Estimates, from a fitted model

ML-estimated bandgap [eV]
Li2ZnS6Ge2 = 3.3
Cr8Bi2S15 = 0.73
BBiF6 = 5.2
In0.95Ga0.05N = 1.0
In4Mo2PbS12 = 1.7
Ba2TmAg5Se6 = 1.5
Ba0.1TiPb0.9O3 = 3.6
Li10In6Si3Sn2Se24 = 2.3
Cs0.15Li0.85GaS2 = 3.9
In2CuAgSe3.4S0.6 = 1.1
BaAg2SnSe0.25S3.75 = 1.8
P2_12_12_1 TeS3 = 2.0
CuGeRhS4 = 1.0
Ba3Al3N5 = 2.8
AgInSe1.8O0.2 = 1.3
KZr0.1Ge1.9Se4 = 1.9